Learned estimates of DFT results (not calculations)

## Ge/Sn₀.₇₁₈₇₅Ge₀.₂₈₁₂₅ interface (substrate: Si₀.₂₅Ge₀.₇₅(001))
ML-HSE06+SOC results
remark: this method failed a lab check
valence band step from the second layer to the first layer: -0.45 eV

## In₀.₃₁₂₅Ga₀.₆₈₇₅As₀.₇₅Sb₀.₂₅/CdSe₀.₇₅Te₀.₂₅ interface (substrate: Al₀.₅₆₂₅Ga₀.₄₃₇₅Sb(001))
ML-HSE06+SOC results
remark: this method failed a lab check
valence band step from the second layer to the first layer: 0.83 eV

## In₀.₁₂₅Al₀.₈₁₂₅Ga₀.₀₆₂₅As₀.₆₈₇₅P₀.₃₁₂₅/AlAs₀.₃₁₂₅P₀.₆₈₇₅ interface (substrate: GaAs(001))
ML-HSE06+SOC results
remark: this method failed a lab check
valence band step from the second layer to the first layer: 0.22 eV

## In₀.₈₇₅Ga₀.₁₂₅Sb/InSb interface (substrate: CdTe(001))
ML-HSE06+SOC results
remark: this method failed a lab check
valence band step from the second layer to the first layer: -0.02 eV

## AlAs/Al₀.₈₇₅Ga₀.₁₂₅As₀.₈₁₂₅P₀.₁₈₇₅ interface (substrate: Al₀.₂₅Ga₀.₇₅P(110))
ML-HSE06+SOC results
remark: this method failed a lab check
valence band step from the second layer to the first layer: 0.06 eV

## In₀.₅₆₂₅Al₀.₄₃₇₅As₀.₈₁₂₅Sb₀.₁₈₇₅/In₀.₇₅Al₀.₂₅P interface (substrate: InP(001))
ML-HSE06+SOC results
remark: this method failed a lab check
valence band step from the second layer to the first layer: 0.57 eV

## InP/In₀.₄₃₇₅Al₀.₃₁₂₅Ga₀.₂₅As interface (substrate: InP(001))
ML-HSE06+SOC results
remark: this method failed a lab check
valence band step from the second layer to the first layer: -0.30 eV

## GaAs₀.₁₂₅Sb₀.₈₇₅/InAs₀.₁₂₅P₀.₈₇₅ interface (substrate: GaAs(110))
ML-HSE06+SOC results
remark: this method failed a lab check
valence band step from the second layer to the first layer: 1.16 eV

## CdTe/AlSb interface (substrate: Cd₀.₃₇₅Mg₀.₆₂₅Te(110))
ML-HSE06+SOC results
remark: this method failed a lab check
valence band step from the second layer to the first layer: -0.48 eV

## AlAs/In₀.₁₈₇₅Ga₀.₈₁₂₅As interface (substrate: Zn₀.₆₂₅Cd₀.₃₇₅Se(001))
ML-HSE06+SOC results
remark: this method failed a lab check
valence band step from the second layer to the first layer: -0.54 eV

## In₀.₈₁₂₅Ga₀.₁₈₇₅As₀.₈₇₅Sb₀.₁₂₅/AlSb interface (substrate: In₀.₆₂₅Al₀.₃₇₅As(001))
ML-HSE06+SOC results
remark: this method failed a lab check
valence band step from the second layer to the first layer: -0.17 eV

## In₀.₁₈₇₅Ga₀.₈₁₂₅As/ZnS₀.₃₁₂₅Se₀.₄₃₇₅Te₀.₂₅ interface (substrate: GaAs(001))
ML-HSE06+SOC results
remark: this method failed a lab check
valence band step from the second layer to the first layer: 0.64 eV

## Al0.75Ga0.25As0.1875P0.5625Sb0.25/GaAs on GaAs(001)
ML-HSE06+SOC results
remark: this method failed a lab check
valence band step from the second layer to the first layer: -0.22 eV

## In₀.₃₇₅Ga₀.₆₂₅As/In₀.₃₇₅Al₀.₆₂₅As₀.₅Sb₀.₅ interface (substrate: GaAs(001))
ML-HSE06+SOC results
remark: this method failed a lab check
valence band step from the second layer to the first layer: -0.39 eV

## Al0.875Ga0.125Sb/In0.8125Ga0.1875As0.1875P0.8125 on InP(001)
ML-HSE06+SOC results
remark: this method failed a lab check
valence band step from the second layer to the first layer: 0.82 eV

## In₀.₈₁₂₅Ga₀.₁₈₇₅P/In₀.₉₃₇₅Ga₀.₀₆₂₅As₀.₃₁₂₅P₀.₆₈₇₅ interface (substrate: GaP(110))
ML-HSE06+SOC results
remark: this method failed a lab check
valence band step from the second layer to the first layer: -0.30 eV

## Si/In₀.₁₂₅Al₀.₅Ga₀.₃₇₅As interface (substrate: ZnSe(110))
ML-HSE06+SOC results
remark: this method failed a lab check
valence band step from the second layer to the first layer: 0.12 eV

## In0.1875Al0.8125As0.375Sb0.625/InAs on In0.375Al0.625As(001)
ML-HSE06+SOC results
remark: this method failed a lab check
valence band step from the second layer to the first layer: 0.16 eV

## In0.6875Ga0.3125As0.375P0.625/AlAs on InP(110)
ML-HSE06+SOC results
remark: this method failed a lab check
valence band step from the second layer to the first layer: 0.17 eV

## In0.625Al0.375As/Al0.3125Ga0.6875As0.875P0.125 on GaSb(001)
ML-HSE06+SOC results
remark: this method failed a lab check
valence band step from the second layer to the first layer: -0.24 eV

## Al₀.₇₅Ga₀.₂₅P/Al₀.₅Ga₀.₅As₀.₈₇₅P₀.₁₂₅ interface (substrate: GaAs(001))
ML-HSE06+SOC results
remark: this method failed a lab check
valence band step from the second layer to the first layer: -0.43 eV

## In₀.₆₂₅Ga₀.₃₇₅As₀.₉₃₇₅P₀.₀₆₂₅/In₀.₆₈₇₅Al₀.₃₁₂₅P interface (substrate: InP(110))
ML-HSE06+SOC results
remark: this method failed a lab check
valence band step from the second layer to the first layer: 0.52 eV

## AlP₀.₁₈₇₅Sb₀.₈₁₂₅/In₀.₂₅Al₀.₇₅As₀.₄₃₇₅Sb₀.₅₆₂₅ interface (substrate: GaAs₀.₁₈₇₅Sb₀.₈₁₂₅(001))
ML-HSE06+SOC results
remark: this method failed a lab check
valence band step from the second layer to the first layer: 0.01 eV

## Al₀.₅Ga₀.₅As₀.₄₃₇₅P₀.₅₆₂₅/AlP₀.₆₈₇₅Sb₀.₃₁₂₅ interface (substrate: GaP₀.₇₅Sb₀.₂₅(001))
ML-HSE06+SOC results
remark: this method failed a lab check
valence band step from the second layer to the first layer: -0.40 eV